# Predictions of a model fitted to DFT for known or invented materials

Calculations on rhombohedral bismuth(0001)/D03 LaMg₃(110) with ML-r²SCAN+rVV10 yield an interfacial contact potential of 0.48 eV.
With ML-r²SCAN+rVV10, we obtain for CsCl-type TbMg(100)/body-centered cubic molybdenum(110) an interfacial contact potential of -1.74 eV.
With ML-r²SCAN+rVV10, we obtain for B1 holmium monosulfide (100)/face-centered cubic platinum(110), lattice match 3 an interfacial contact potential of -3.04 eV.
With ML-r²SCAN+rVV10, we obtain for tetragonal tin(101)/cubic Laves phase YRh₂(111), lattice match 3 an interfacial contact potential of 0.74 eV.
With ML-r²SCAN+rVV10, we obtain for titanium disilicide (001) (Cmcm)/rhombohedral Bi₃Se₄(0001) an interfacial contact potential of -0.24 eV.
Calculations on bcc cesium(110)/body-centered cubic tungsten(100) with ML-r²SCAN+rVV10 yield an interfacial contact potential of -2.28 eV.
Calculations on fcc copper(100)/cubic ZrRh₃(111) with ML-r²SCAN+rVV10 yield an interfacial contact potential of 0.01 eV.
With ML-r²SCAN+rVV10, we obtain for hexagonal tantalum diboride (101̄2)/tetragonal yttrium disilicide (001) an interfacial contact potential of -0.43 eV.
With ML-r²SCAN+rVV10, we obtain for I41md NbAs(001) on P4/mmm CoPt(101) an interfacial contact potential of -1.02 eV.
Calculations on P6/mmm LaCu2(0001) on I41md TaP(001) with ML-r²SCAN+rVV10 yield an interfacial contact potential of -0.15 eV.
Calculations on cubic nickel monoaluminide (110)/body-centered cubic lithium(110), lattice match 2 with ML-r²SCAN+rVV10 yield an interfacial contact potential of 1.62 eV.
Calculations on cubic YZn(111)/B2 TmTl(111) with ML-r²SCAN+rVV10 yield an interfacial contact potential of 0.12 eV.